# Values estimated by a neural network for possibly hypothetical materials

Calculations on orthorhombic Li2Zr3Cu15Ni3Rh (Pmma, No. 51) with ML-r2SCAN meta-GGA yield a unscreened plasma energy of free electrons of 3.4 eV.
With ML-r2SCAN meta-GGA, we obtain for hexagonal HfZrGeC (P-6m2, No. 187) a longitudinal sound speed of 5.7 km/s.
With ML-r2SCAN meta-GGA, we obtain for cubic TmHf15Zn13Co3Ni2 (Fm-3m, No. 225) a widest phonon gap of 9 cm-1.
Calculations on monoclinic La2RhPd3Cu4 (P2/m, No. 10) with ML-r2SCAN meta-GGA yield a unscreened plasma energy of free electrons of 3.4 eV.
With ML-r2SCAN meta-GGA, we obtain for triclinic Na2CuSbO6 (P-1, No. 2) an estimated band gap with spin-orbit coupling of 1.2 eV.
Calculations on Ca2Zn3Ga4Ge (P-4m2) with ML-r2SCAN meta-GGA yield an interband ε2 (1.25 eV) of 20.
Calculations on orthorhombic IrCu4Ag (Cmmm, No. 65) with ML-r2SCAN meta-GGA yield an elastic constant (C12) of 152 GPa.
With ML-r2SCAN meta-GGA, we obtain for Li2Bi9Ir2Pd3 (P-3m1) an isochoric specific heat at 298 K of 0.15 J/(g K).